Machine-learning estimates, not calculations

wurtzite GaN, nearest-neighbor pair of W substituting for Ga and Si at a Ga site
functional: ML-estimated HSE06
remark: shallow levels aren't counted
+3/+2 ionization level above the VBM: 1.42 eV

monoclinic HfO2, La on the Hf sublattice directly beside a single Si atom replacing O
functional: surrogate HSE06
binding energy associated with La_Hf(-1) + Si_O(+1) → La_Hf–Si_O(0): 1.06 eV